Estimates from a network trained on simulations (not first-principles results):

With ML-r2SCAN with hybrid band edges, we obtain for amorphous Ti0.8Zr0.2O2 on monolayer WS2 (remark: a learned potential made the glass; this method failed a lab check) a conduction band offset (barrier for electrons) of 0.18 eV.
Calculations on BaAg2GeO2S2 (space group #5) with ML-r2SCAN+rVV10 yield a hole effective mass of 0.75 mₑ.
With ML-r2SCAN+rVV10, we obtain for P-3m1 SrMg2As2(0001) on Fm-3m BaF2(111) (remark: this method failed a lab check) a W_sep of 0.70 J m-2.
Calculations on an amorphous SiO2/HfO2 gate stack with 75% Yb–25% Be oxide dipole layer with ML-DFT-r2SCAN (remark: a learned potential made the glass; this method failed a lab check; the HfO2 is largely crystalline) yield a shift in threshold voltage of -0.227 V.
With ML-r2SCAN with HSE06 band edges, we obtain for Fe incorporated on the Ga sublattice (Fe_Ga) in ScGa7N8 (space group #8) (remark: further charges may be stable) an ε(+/0) − Ev of 0.56 eV.
With ML-r2SCAN+rVV10, we obtain for a-SnO2-ZnO-Al2O3 (molar ratio 64.6:32.8:2.6) (remark: a learned potential made the glass) an elastic modulus of 122 GPa.
Calculations on Pmmn Ag3Sn(100) on Pm-3m BaZrO3(100) with ML-r2SCAN+rVV10 with HSE06 band edges (remark: this method failed a lab check) yield a Schottky barrier Φn of 1.56 eV.
With ML-DFT-r2SCAN, we obtain for Co79Hf21 metallic glass (remark: a learned potential made the glass) a formation energy relative to the pure elements of -0.06 eV/atom.